Surrogate-model predictions for materials that may not exist.

Ga₁₅In₅S₂₄ in C2/m
functional: ML-r²SCAN
shear modulus: 16 GPa

MnLuGe₂ in Pbam
functional: ML-r²SCAN
shear modulus: 67 GPa

phosphorus oxynitride in C2
functional: ML-r²SCAN
shear modulus: 59 GPa

Rh₂BiIn₃CaO₁₀ in R-3
functional: ML-r²SCAN
shear modulus: 58 GPa

Au₅ZnY₆Sr₃ in Pnma
functional: ML-r²SCAN
shear modulus: 19 GPa

AgCr₁₀U₈BaC₁₉ in P6₃/mmc
functional: ML-r²SCAN
shear modulus: 104 GPa

Au2Bi3S4 in R-3m
functional: ML-r2SCAN+rVV10
shear modulus: 10 GPa

Ba3Ta2O7 in I4/mmm
functional: ML-r2SCAN+U
shear modulus: 70 GPa

InBa₂F₇ in Pna2₁
functional: ML-r2SCAN+rVV10
shear modulus: 25 GPa

PaThYAs₄ in I2₁2₁2₁
functional: ML-r2SCAN+rVV10
shear modulus: 53 GPa

V2Cr6Si3SnW8 in P2/c
functional: ML-r²SCAN
shear modulus: 136 GPa

AgCoLu₂B₂N₂ in P-4m2
functional: ML-r²SCAN
shear modulus: 101 GPa

La5AlInCo5IrAu in R3m
functional: ML-r²SCAN
shear modulus: 23 GPa

Pt₂Sn₅CuTi₅Ca in I-4m2
functional: ML-GGA-PBEsol
shear modulus: 49 GPa

Co₂RbN₂ in I4/mmm
functional: ML-r²SCAN
shear modulus: 35 GPa

Rh₇Cr₁₂AlO₄₈ in P1
functional: ML-r2SCAN+U
shear modulus: 31 GPa